## Al3 Ir1 S6 [P3]
ML-r²SCAN+rVV10 results
hole eff. mass: 1.6 m_0

## Cs2HfAg2Te4 [C2/m]
ML-r²SCAN+rVV10 results
hole eff. mass: 0.5 m_0